Crystal, Space group, System, Functional, Remark, Result
AgCd2InS4, "I-42m, #121", -, ML-r²SCAN, -, estimated band gap 1.1 eV
La3Y12Sc, P4/mmm, -, ML-r²SCAN, -, bulk modulus 35 GPa
GdYO2Cl2, "P4mm, #99", (001)-oriented surface, ML-r²SCAN, -, surface energy 0.2 J/m²
Cr5Co7Ga4, P-43m, -, ML-r²SCAN, -, shear modulus 91 GPa
CdSiHgSe4, "I-4, #82", "N dopant on a Se site, at the chemical potential limit most favorable to the defect", ML-r2SCAN with HSE06 band edges, further charges may be stable, formation energy with Fermi level in mid gap 3.3 eV
cubic BaF2(111)/chalcopyrite-type ZnSnSb2(110) heterojunction, -, -, ML-r2SCAN+rVV10 with HSE06 band edges, -, valence offset (film less substrate) -5.5 eV
SrF2(110) (fluorite structure)–Cu3Au(111) interface, -, -, ML-r2SCAN+rVV10 with HSE06 band edges, -, electron barrier 4.2 eV
a-TaSiGeOx (Ta:Si:Ge = 64:28:8), -, -, ML-r2SCAN+rVV10, a learned potential made the glass, Young's modulus 79 GPa
ZnCo5NiSn2, "P1, #1", (1-11)-oriented surface, ML-r²SCAN, -, surface energy 1.4 J/m²
LiTiHF6, "P1, #1", (111)-oriented surface, ML-r²SCAN, -, ionization potential 10.2 eV
Ba2NiIrO6, "P2_1/c, #14", "neutral missing O atom, in the oxygen-rich limit", ML-r2SCAN+U, -, defect formation energy 2.9 eV
Mo2O3(NbO4)2, "Pnma, #62", "interstitial H atom, at the chemical potential limit most favorable to the defect", ML-r2SCAN with HSE06 band edges, further charges may be stable, formation energy with Fermi level in mid gap -0.8 eV
Sr4Te3S, Pmmm, -, ML-r2SCAN+rVV10, -, estimated band gap 2.0 eV
LuAlSe3, Cc, -, ML-r2SCAN+rVV10, -, mean electron mass 0.7 electron masses
largely disordered MgNi gate on a-ZrO2, -, -, ML-r²SCAN, a learned potential made the glass; this method failed a lab check, effective work function 3.6 eV
amorphous Sc58B25Si17 oxynitride with 33% N, -, -, ML-r2SCAN+rVV10, a learned potential made the glass, density 3.3 g/cm³